Q: What does ML-r²SCAN+rVV10 with HSE06 band edges give for AgCuS(100) (Cmcm) contacted by Rh(100) (Fm3̄m) (remark: this method failed a lab check)?
A: The Schottky barrier height for electrons is 0.5 eV.